These calculated values have been blurred a little, so none is exact.

For an IrGa/GaN (0001) stack (remark: this method failed its lab check), the approximate r2SCAN with HSE06 band edges hole barrier is 3.25 eV.
Question: For Im-3m Ta(110) on Imma MgB7(010) (remark: this method failed a lab check: a barrier's change between two metals on one substrate), what is the hole barrier in approximate r2SCAN+rVV10 with HSE06 band edges? Answer: 0.78 eV.
When a GdSi/InAlAs2 (110) stack (remark: this method failed a lab check: a barrier's change between two contacts on one III–V crystal; this method failed a lab check: a barrier's change between two nitrides or other such compounds on Si or Ge; 4f levels left out) is treated with approximate r2SCAN with HSE06 band edges, the hole barrier is 0.49 eV.
This section concerns monolayer MoTe2/Al (110) (remark: this method failed a lab check: a barrier's change between two contacts, against spectra), whose hole barrier in approximate r2SCAN+rVV10 with HSE06 band edges is about 0.77 eV.
Entry for a PdSn/Si (111) stack (remark: this method failed its lab check): approximate r2SCAN with HSE06 band edges hole barrier = 0.6 eV.
Entry for monolayer PbI2/HfTe2 (remark: this method failed a lab check: a barrier's change between two contacts, against spectra): approximate r2SCAN+rVV10 with HSE06 band edges hole barrier = 2.0 eV.
In this work, the hole barrier for a Ti2Cu3/SiGe (001) stack (remark: this method failed its lab check) at the approximate r2SCAN with HSE06 band edges level is -0.01 eV.
The short answer is that the approximate r2SCAN with hybrid band edges hole barrier for an a-Al2Mg2O5/4H-SiC gate stack (remark: a learned potential made the glass) is about 2.67 eV.
When an Y3Si5/InGaAs2 (001) stack (remark: this method failed a lab check: a barrier's change between two contacts on one III–V crystal; this method failed a lab check: a barrier's change between two nitrides or other such compounds on Si or Ge) is treated with approximate r2SCAN with HSE06 band edges, the hole barrier is about 1.22 eV.
Applied to a MoSi2/ZnO (0001) stack (remark: this method failed its lab check), approximate r2SCAN with HSE06 band edges gives the hole barrier as about 3.38 eV.
When monolayer PbI2/In (101) (remark: this method failed a lab check: a barrier's change between two contacts, against spectra) is treated with approximate r2SCAN+rVV10 with HSE06 band edges, the hole barrier is 2.58 eV.
The approximate r2SCAN+rVV10 with HSE06 band edges prediction for the hole barrier of the CsCl-type ThTe (110)/rhombohedral InGaZnO4 (11-20) interface (remark: this method failed a lab check: a barrier's change between two metals on one substrate) is about 3.08 eV.
